Within ML-r²SCAN+rVV10, La4GeTe3 (Pm-3m, no. 221) is found to have a formation energy of -1.70 eV/atom.